Surrogate-model predictions

surrogate r²SCAN+rVV10 run on Fm-3m Co(111) on Pca21 CoAsS(100) (remark: this method failed a lab check: work of separation) finished: work of separation (WoS) = 2.3 J m⁻²
surrogate r²SCAN+rVV10 run on film of Ca(111) on NbN(001) (remark: this method has passed no lab check, and failed one on pairs that react) finished: interfacial cleavage energy = 1.42 J m⁻²
surrogate r²SCAN+rVV10 run on Pd2Ge(10-10) (P-62m)/Na(110) (Im-3m) junction finished: work of separation (WoS) = 1.66 J m⁻²
surrogate r²SCAN+rVV10 run on R-3m B6As(10-11) on Fm-3m BaF2(110) finished: work of separation (WoS) = 0.42 J m⁻²
surrogate r²SCAN+rVV10 run on P63/mmc Ru2B3(10-10) on R32 Ni3Se2(01-12) finished: work of separation (WoS) = 1.81 J m⁻²
surrogate r²SCAN+rVV10 run on Fm-3m YH2(111) on Imm2 SrSi6N8(110) (remark: this method failed a lab check: work of separation) finished: work of separation (WoS) = 2.22 J m⁻²
surrogate r²SCAN+rVV10 run on NiSb(10-10) (P63/mmc)/LiCl(100) (Fm-3m) junction (remark: this method failed a lab check: work of separation) finished: work of separation (WoS) = 0.23 J m⁻²
surrogate r²SCAN+rVV10 run on Dy(0001) (P63/mmc)/LuPO4(100) (I41/amd) junction (remark: this method failed a lab check: work of separation) finished: work of separation (WoS) = 1.32 J m⁻²
surrogate r²SCAN+rVV10 run on RuAl(111) (Pm-3m)/ZrGe2(021) (Cmcm) junction finished: work of separation (WoS) = 4.17 J m⁻²
surrogate r²SCAN+rVV10 run on NbIr(101) (P4/mmm)/SrBi2O4(100) (C2/m) junction (remark: this method failed a lab check: work of separation) finished: work of separation (WoS) = 1.45 J m⁻²
surrogate r²SCAN+rVV10 run on Ag(001) on VN(001) (rock salt structure) (remark: this method has passed no lab check, and failed one on pairs that react) finished: interfacial cleavage energy = 1.4 J m⁻²
surrogate r²SCAN+rVV10 run on AuSn4(010) (Ccce)/LiZn(100) (Fd-3m) junction finished: work of separation (WoS) = 1.62 J m⁻²
surrogate r²SCAN+rVV10 run on Ca(111) (Fm-3m)/MoTe2(0001) (P63/mmc) junction (remark: this method failed a lab check: work of separation) finished: work of separation (WoS) = 0.97 J m⁻²
surrogate r²SCAN+rVV10 run on ThTe(100) (Pm-3m)/ScPt(111) (Pm-3m) junction finished: work of separation (WoS) = 3.67 J m⁻²
surrogate r²SCAN+rVV10 run on Ta3B2(100) (P4/mbm)/Ti2Se(010) (Pnnm) junction finished: work of separation (WoS) = 3.83 J m⁻²
surrogate r²SCAN+rVV10 run on Hf3AlN(001) (Cmcm)/MgI2(0001) (P-3m1) junction (remark: this method failed a lab check: work of separation) finished: work of separation (WoS) = 0.46 J m⁻²